Calculated results with some random noise added

1. HfZrO4 (space group Pc), substitutional N on the O site as a nearest neighbour of substitutional La on the Zr site, an ordered alloy: approximate HSE06 (remark: the host may rearrange around La_Zr–N_O(+6); La_Zr–N_O(+6) may not be converged; La_Zr–N_O(+4) has rearranged away from the named sites; La_Zr–N_O(+4) may not be converged) ε(+6/+4) referenced to the valence band edge 0.56 eV
2. monoclinic HfO2, vacant O site beside an O vacancy: approximate HSE06 +1/0 charge-state transition energy above the VBM 4.02 eV
3. wurtzite ZnO (space group P63mc), single H interstitial and a vacant O site on neighbouring sites: approximate HSE06 (remark: the atom fills the vacancy) transition level above valence band (+3/+1) 0.64 eV
4. HfSiO4 (space group I41/amd), titanium substituting for hafnium beside nitrogen substituting for oxygen: approximate HSE06 (+3/+2) level measured from the valence band maximum 1.45 eV
5. monoclinic Ga2O3, F_O-Hf_Ga complex: approximate HSE06 (remark: F_O–Hf_Ga(0) has rearranged away from the named sites; at or just beyond a band edge in HSE06) energy of the +2/0 transition above the valence band top 4.22 eV
6. zinc-blende AlAs, Si_Al-V_Al pair: approximate HSE06 (remark: Si_Al–v_Al can rearrange into a lower defect) transition level above valence band (+1/0) -0.08 eV
7. rock-salt MgO, single Mg vacancy paired with N occupying one O site at nearest-neighbour distance: approximate HSE06 (remark: N_O–v_Mg can rearrange into a lower defect) location of ε(-1/-2) above the valence band edge 2.35 eV
8. h-BN, nearest-neighbor pair of interstitial H and a N_B substitution: approximate HSE06 (remark: the host may rearrange around N_B–H_i(-1)) transition level above valence band (-1/-2) 4.78 eV
9. wurtzite AlN (space group P63mc), C on N's site next to Sc on Al's site: approximate HSE06 (remark: C_N–Sc_Al(+4) may not be converged) transition level above valence band (+4/+3) 0.33 eV
10. monoclinic ZrO2, nearest-neighbor pair of a Ta atom occupying a Zr site and Cl on the O site: approximate HSE06 transition level above valence band (+2/+1) 4.48 eV
11. fluorite CaF2, Na on Ca's site next to Y on Ca's site: approximate HSE06 (remark: the host may rearrange around Na_Ca–Y_Ca(-2)) energy of the 0/-2 transition above the valence band top 9.44 eV
12. wurtzite GaN (space group P63mc), complex of S replacing a N atom and the Ga vacancy: approximate HSE06 (remark: S_N–v_Ga can rearrange into a lower defect) transition level for +1/0 relative to the VBM 0.67 eV